These calculated values have been blurred a little, so none is exact

Formula, Space group, System, Method, Remark, Result
CaF2, Fm-3m, Y occupying one Ca site and a single F interstitial side by side, approximate HSE06, the host may rearrange around Y_Ca–F_i(-1); the host may rearrange around Y_Ca–F_i(-2), (-1/-2) level measured from the valence band maximum 9.16 eV
quartz-type GeO2, -, substitutional Y on the Ge site and a vacancy left by a missing O atom side by side, approximate HSE06, a lower state of Y_Ge–v_O(+2) may be missing, +2/+1 thermodynamic level (from VBM) 1.04 eV
h-BN, P63/mmc, B on N's site next to O on N's site, approximate HSE06, -, ε(+1/0) referenced to the valence band edge 2.48 eV
InGaZnO4, P2/m, "1NN complex of W on the In sublattice with the F-on-O substitution, an ordered alloy", approximate HSE06, F_O–W_In(+4) may not be converged, transition level for +4/+3 relative to the VBM 1.94 eV
β-Ga2O3, -, complex of magnesium on the gallium site and zinc substituting for gallium, approximate HSE06, the host may rearrange around Mg_Ga–Zn_Ga(+1), +1/0 ionization level above the VBM 0.73 eV
zinc-blende ZnS, -, first-neighbour pair formed by one H atom in an interstitial position and Na substituting for Zn, approximate HSE06, -, E(0/-2) − E_VBM 3.11 eV
rock-salt MgO, -, Li on Mg's site next to N on O's site, approximate HSE06, -, "0/-1 level, VBM-referenced 2.13 eV"
α-quartz SiO2, P3221, complex of an extra H atom between lattice sites and Zr on the Si sublattice at nearest-neighbour separation, approximate HSE06, -, ε(+1/-1) above the valence band maximum 4.8 eV
α-Al2O3, -, first-neighbour pair formed by Mg at a site normally held by Al and C at a site normally held by O, approximate HSE06, -, 0/-1 charge-state transition energy above the VBM 3.17 eV
HfZrO4, Pc, "1NN complex of the La_Hf substitutional defect with an interstitial H atom, an ordered alloy", approximate HSE06, -, energy of the +1/0 transition above the valence band top 0.6 eV
diamond cubic Si, Fd-3m, Au on Si's site next to interstitial H, approximate HSE06, at or just beyond a band edge in HSE06, +2/+1 level relative to the VBM -0.34 eV
wurtzite BeO, P63mc, V_Be-V_Be complex, approximate HSE06, v_Be–v_Be can rearrange into a lower defect, 0/-1 ionization level above the VBM 1.98 eV
"zircon, ZrSiO4", -, vacant O site beside an O vacancy, approximate HSE06, -, transition level above valence band (-2/-3) 5.83 eV
wurtzite GaN, P63mc, P on N's site next to interstitial N, approximate HSE06, -, transition level above valence band (+1/0) 1.67 eV
monoclinic ZrO2, -, nearest-neighbor pair of Mg on the Zr site and Ca at a Zr site, approximate HSE06, the host may rearrange around Ca_Zr–Mg_Zr(-1); the host may rearrange around Ca_Zr–Mg_Zr(-2), location of ε(-1/-2) above the valence band edge 1.26 eV
4H-SiC, -, H interstitial, approximate HSE06, -, thermodynamic +1/-1 level above the valence band 2.24 eV
polar orthorhombic HfO2, -, C on O's site next to Mg on Hf's site, approximate HSE06, -, "+1/-1 level, VBM-referenced 3.95 eV"
2H-AlN, -, As on the N site, approximate HSE06, As_N can rearrange into a lower defect; at or just beyond a band edge in HSE06, transition level above valence band (0/-1) 5.25 eV
wurtzite ZnO, -, complex of a Li_Zn substitution and a Na_Zn substitution, approximate HSE06, -, "-1/-2 level, VBM-referenced 1.21 eV"
diamond, -, S_C-V_C complex, approximate HSE06, -, transition level above valence band (-1/-2) 4.8 eV
2H-WSe2, P63/mmc, O substituting for Se next to a vacant Se site, approximate HSE06, -, ε(0/-1) above the valence band maximum 0.89 eV
rutile TiO2, P42/mnm, complex of substitutional gallium on the titanium sublattice and a vacancy on the oxygen site, approximate HSE06, sensitive to the host's soft mode, +1/0 ionization level above the VBM 2.94 eV
beta-Si3N4, P63/m, Si_N substitutional defect paired with C occupying one N site at nearest-neighbour distance, approximate HSE06, -, ε(0/-2) − E_V 4.54 eV
orthorhombic Si2N2O, -, B substituting for Si as a nearest neighbour of one P atom in place of a host Si atom, approximate HSE06, -, ε(0/-2) above the valence band maximum 5.51 eV
zinc-blende GaP, F-43m, vacancy on the Ga site beside Te at a P site, approximate HSE06, -, E(-1/-2) − E_VBM 1.18 eV
cubic In2O3, -, fluorine in place of one oxygen atom paired with substitutional nitrogen on the oxygen sublattice, approximate HSE06, -, thermodynamic +4/+3 level above the valence band 0.71 eV
hexagonal La2O3, -, N occupying one O site paired with a single La vacancy at nearest-neighbour distance, approximate HSE06, N_O–v_La(+4) may not be converged, transition level above valence band (+4/+2) 1.26 eV
germanium, -, vacancy on the Ge sublattice as a nearest neighbour of the S-on-Ge substitution, approximate HSE06, -, location of ε(+1/0) above the valence band edge 0.13 eV
zinc-blende GaAs, F-43m, As vacancy, approximate HSE06, v_As can rearrange into a lower defect, position of the +3/+1 level above the VBM 0.49 eV